Calculated results with some random noise added

Calculations on vacancy-assisted diffusion of substitutional Cl on O sites in ZrSiO4 (I41/amd) (zircon-type, q = +3) with approximate HSE06 yield a migration barrier (in all three dimensions) of 2.99 eV. Calculations on Ge migration by the interstitial mechanism in SiO2 (P3221) (α-quartz, charge +2) with approximate r2SCAN yield a migration barrier (along [0 0 1]) of 0.1 eV. Calculations on O migration by the interstitial mechanism in Ru (P63/mmc) (hcp) with approximate r2SCAN yield a migration barrier (along [0 0 1]) of 1.35 eV. With approximate HSE06, we obtain for interstitial H diffusion in Y2O3 (Ia-3) (bixbyite, q = -1) (remark: The lowest form's or the saddle's largest moves, in the smaller cell and then in HSE06, add up to over 0.8 Å, so HSE06's value is less sure) a migration barrier (in all three dimensions) of 1.36 eV. Calculations on interstitial F diffusion in CdTe (F-43m) (zinc-blende, q = -1) with approximate r2SCAN yield a migration barrier (in all three dimensions) of 1.61 eV. Calculations on Ge migration by the interstitial mechanism in ZnTe (F-43m) (zinc-blende, charge +2) with approximate r2SCAN yield a migration barrier (in all three dimensions) of 1.72 eV. With approximate r2SCAN, we obtain for Al migration by the vacancy mechanism in ZrN (Fm-3m) (rock-salt, on Zr's site, paired with a vacancy of Zr) (remark: The lowest form has the vacancy as far from the guest as the definition allows, so they may repel, and be kept together only by the definition) a migration barrier (in all three dimensions) of 4.25 eV. With approximate r2SCAN, we obtain for S migration by the interstitial mechanism in GeO2 (P42/mnm) (rutile, charge 0) a migration barrier (along [0 0 1]) of 1.25 eV. Calculations on vacancy-assisted diffusion of substitutional Sn on Ga sites in GaSb (F-43m) (zinc-blende, q = -2) with approximate r2SCAN yield a migration barrier (in all three dimensions) of 1.96 eV. Calculations on interstitial He diffusion in SrTiO3 (I4/mcm) (tetragonal, q = 0) with approximate r2SCAN yield a migration barrier (in all three dimensions) of 0.64 eV. With approximate HSE06, we obtain for Pd migration by the interstitial mechanism in GaN (P63mc) (wurtzite, charge +2, unpaired electrons: 2) (remark: If the spin changes on the way, to 0 unpaired electrons, the barrier in r2SCAN could be as low as 0.41 eV; If the spin changes on the way, to 0 unpaired electrons, the barrier in HSE06 could be as low as 0.44 eV) a migration barrier (within the (0 0 1) plane) of 1.23 eV. With approximate r2SCAN, we obtain for vacancy-assisted diffusion of substitutional Pd on Ti sites in TiN (Fm-3m) (rock-salt) a migration barrier (in all three dimensions) of 2.79 eV. With approximate r2SCAN, we obtain for interstitial Au diffusion in Si2N2O (Cmc21) (orthorhombic, q = -1) a migration barrier (along [0 0 1]) of 0.03 eV. Calculations on vacancy-assisted diffusion of substitutional Ge on Co sites in Co (P63/mmc) (hcp) with approximate r2SCAN yield a migration barrier (in all three dimensions) of 0.37 eV. With approximate r2SCAN, we obtain for H migration by the interstitial mechanism in Nb (Im-3m) (bcc) a migration barrier (in all three dimensions) of 0.48 eV.